Estimates for ideal, clean interfaces

cubic SmRh(111) on a hexagonal TaSi₂(0001) substrate | estimated r2SCAN+rVV10 | work of separation 3.94 J/m²
rhombohedral Ni₃Se₂(101̄1) on a cubic Ti₃AlN(100) substrate | estimated r2SCAN+rVV10 | work of separation 2.63 J/m²
orthorhombic Cr₃C₂(001) on a tetragonal BaTiO₃(100) substrate | estimated r2SCAN+rVV10 (remark: this method failed a lab check: work of separation) | work of separation 3.41 J/m²
cubic HfN(100) on a cubic Ca₃BiN(110) substrate | estimated r2SCAN+rVV10 (remark: this method failed a lab check: work of separation) | work of separation 0.63 J/m²
hexagonal MoP(101̄1) on a cubic Ca(100) substrate | estimated r2SCAN+rVV10 | work of separation 2.18 J/m²
I4/mcm Ni2B(101) on R-3m RbTmS2(10-11) | estimated r2SCAN+rVV10 (remark: this method failed a lab check: work of separation) | work of separation 1.16 J/m²
monoclinic Nb₆C₅(111̄) on a hexagonal TiB₂(0001) substrate | estimated r2SCAN+rVV10 | work of separation 4.72 J/m²
cubic ZrRu(110) on a TiO₂(100) [P4₂/mnm] substrate | estimated r2SCAN+rVV10 (remark: this method failed a lab check: work of separation) | work of separation 2.02 J/m²
orthorhombic Cu₃Al(100) on a tetragonal TeO₂(110) substrate | estimated r2SCAN+rVV10 (remark: this method failed a lab check: work of separation) | work of separation 0.81 J/m²
P-3m1 Co2AlSi2(11-20) on Pm-3m SrTiO3(110) | estimated r2SCAN+rVV10 (remark: this method failed a lab check: work of separation) | work of separation 1.33 J/m²
tetragonal Cu₂ZnGeSe₄(001) on a tetragonal CaHI(001) substrate | estimated r2SCAN+rVV10 | work of separation 0.33 J/m²
hexagonal Pt₂B(0001) on a tetragonal ZrSiS(001) substrate | estimated r2SCAN+rVV10 | work of separation 1.74 J/m²
hexagonal HfB₂(112̄0) on a cubic Pt(111) substrate | estimated r2SCAN+rVV10 | work of separation 5.64 J/m²
orthorhombic Sr₂In₂O₅(100) on a tetragonal GeO₂(110) substrate | estimated r2SCAN+rVV10 | work of separation 1.91 J/m²
trigonal Sb₂Te(0001) on a tetragonal Ag₄SiO₄(101) substrate | estimated r2SCAN+rVV10 (remark: this method failed a lab check: work of separation) | work of separation 0.95 J/m²
tetragonal Ba₂Nb₅O₉(001) on a tetragonal FeNi(001) substrate | estimated r2SCAN+rVV10 | work of separation 2.17 J/m²